Ti₄Ga₂C₃ in P422; ML-r2SCAN; ε2 at 3 eV excluding the intraband (Drude) term 15.6
Zr₁₂In₃Si in Pmmm; ML-r2SCAN; reflectance at a wavelength of 650 nm 59.5 %
In₀.₅Al₀.₅As₀.₆₂₅P₀.₃₇₅/In₀.₅₆₂₅Al₀.₄₃₇₅As₀.₃₇₅P₀.₆₂₅ interface, coherently strained to (001)-oriented InP; ML-HSE06 + spin-orbit coupling; estimated bandgap of In₀.₅₆₂₅Al₀.₄₃₇₅As₀.₃₇₅P₀.₆₂₅ 1.75 eV
Zr₂Co₂Lu₃ in Cmcm; ML-r2SCAN; minimum unscreened plasma energy over polarizations 1.73 eV